# Approximate values from a learned model for possibly hypothetical materials

Al4As3P (Pm), arsenic-on-aluminum antisite by ML-r2SCAN with HSE06 band edges (remark: further charges may be stable) → transition level above valence band (+1/0) 1.12 eV
C12H18Ti2Cl6S2 (C2/c), vacancy on the hydrogen sublattice by ML-hybrid DFT (HSE06) (remark: further charges may be stable) → transition level above valence band (+1/0) 0.75 eV
distrontium germanide (Pnma), antimony on the germanium site by ML-r2SCAN with HSE06 band edges (remark: further charges may be stable) → transition level above valence band (+1/0) 0.76 eV
BiIn3S6 (P21/m), silver on the indium site by ML-r2SCAN+rVV10 with HSE06 band edges (remark: further charges may be stable) → transition level above valence band (+1/0) 0.51 eV
Mg2In2O5 (Pbam), N on O's site by ML-hybrid DFT (HSE06) (remark: further charges may be stable) → transition level above valence band (+1/0) 0.66 eV
h-yttrium indate, zirconium on the yttrium site by ML-DD-RSH-CAM (remark: further charges may be stable) → transition level above valence band (+1/0) 4.71 eV
Hf2Se5 (C2/m), Hf on Se's site by ML-hybrid DFT (HSE06) (remark: further charges may be stable) → transition level above valence band (+1/0) 0.99 eV
KInSb3P (P21/m), native phosphorus interstitial by ML-r2SCAN+rVV10 with HSE06 band edges (remark: further charges may be stable) → transition level above valence band (+1/0) 0.27 eV
MgHgCd2S4 (I-42m), Sr on Hg's site by ML-r2SCAN+rVV10 with HSE06 band edges (remark: further charges may be stable) → transition level above valence band (+1/0) 0.14 eV
Ca2TaN3 (C2/c), N vacancy by ML-hybrid DFT (HSE06) (remark: further charges may be stable) → transition level above valence band (+1/0) 2.56 eV
GaAl7N8 (Pc), germanium on the aluminum site by ML-DD-RSH-CAM (remark: further charges may be stable) → transition level above valence band (+1/0) 5.52 eV
K2Y2NiSe8 (P1), native selenium interstitial by ML-DD-RSH-CAM (remark: further charges may be stable) → transition level above valence band (+1/0) 0.64 eV
Ge4S9 (Pca21), I on S's site by ML-r2SCAN+rVV10 with HSE06 band edges (remark: further charges may be stable) → transition level above valence band (+1/0) 1.65 eV
hafnium nickel stannide (F-43m), hydrogen at an interstitial site by ML-hybrid DFT (HSE06) (remark: further charges may be stable) → transition level above valence band (+1/0) 0.42 eV
Ba5Bi2O2 (Ima2), lanthanum on the barium site by ML-r2SCAN with HSE06 band edges (remark: further charges may be stable) → transition level above valence band (+1/0) 1.35 eV
Si (Cmcm), Al on Si's site by ML-r2SCAN with HSE06 band edges (remark: further charges may be stable) → transition level above valence band (+1/0) 0.01 eV
SrMgGe (Pnma), cobalt on the magnesium site by ML-r2SCAN with HSE06 band edges (remark: further charges may be stable) → transition level above valence band (+1/0) 0.01 eV
gallium(III) antimonide (P63mc), silicon on the gallium site by ML-hybrid DFT (HSE06) (remark: further charges may be stable) → transition level above valence band (+1/0) 0.74 eV
Cu2In2SeS3 (C2), chromium on the copper site by ML-hybrid DFT (HSE06) (remark: further charges may be stable) → transition level above valence band (+1/0) 0.85 eV
MgSn(BO3)2 (R-3), Fe on Mg's site by ML-DD-RSH-CAM (remark: further charges may be stable) → transition level above valence band (+1/0) 4.23 eV
Mg2NbN3 (Cmc21), native nitrogen interstitial by ML-hybrid DFT (HSE06) (remark: further charges may be stable) → transition level above valence band (+1/0) 1.19 eV
Sr2CaAlN3 (P4/mmm), O on N's site by ML-hybrid DFT (HSE06) (remark: further charges may be stable) → transition level above valence band (+1/0) 1.57 eV
BaSi2O2N2 (Pbcn), S on N's site by ML-hybrid DFT (HSE06) (remark: further charges may be stable) → transition level above valence band (+1/0) 4.18 eV
La3Mo4O16F (P-1), hydrogen at an interstitial site by ML-hybrid DFT (HSE06) (remark: further charges may be stable) → transition level above valence band (+1/0) 3.88 eV
In2AsP (P-4m2), phosphorus-on-indium antisite by ML-hybrid DFT (HSE06) (remark: further charges may be stable) → transition level above valence band (+1/0) 0.85 eV
SrCaP2 (P-62m), oxygen on the phosphorus site by ML-r2SCAN+rVV10 with HSE06 band edges (remark: further charges may be stable) → transition level above valence band (+1/0) 0.11 eV
InGaP2 (I-42d), tin on the indium site by ML-r2SCAN with HSE06 band edges (remark: further charges may be stable) → transition level above valence band (+1/0) 1.88 eV
Ge4TeSe3 (R3m), Br on Se's site by ML-r2SCAN+rVV10 with HSE06 band edges (remark: further charges may be stable) → transition level above valence band (+1/0) 0.45 eV
K4In3GaP4 (Pm), P vacancy by ML-r2SCAN with HSE06 band edges (remark: further charges may be stable) → transition level above valence band (+1/0) 0.72 eV
Zn2SnSe4 (I-4), manganese on the tin site by ML-r2SCAN+rVV10 with HSE06 band edges (remark: further charges may be stable) → transition level above valence band (+1/0) 0.32 eV
In4Ce3O12 (P1), vacancy on the oxygen sublattice by ML-hybrid DFT (HSE06) (remark: further charges may be stable) → transition level above valence band (+1/0) 2.98 eV
magnesium diselenite (Pbcn), samarium on the magnesium site by ML-r2SCAN with HSE06 band edges (remark: further charges may be stable; 4f levels left out) → transition level above valence band (+1/0) 2.82 eV